Task: estimate the ML-DD-RSH-CAM result for the point defect V_{O} in BaSi4O9 (P321, #150) (remark: further charges may be stable).
Answer: (0/-1) CTL above the VBM 7.7 eV

Task: estimate the ML-r2SCAN result for Nb3Ag2Au2 (I4/mmm, #139).
Answer: predicted band gap Eg 0.0 eV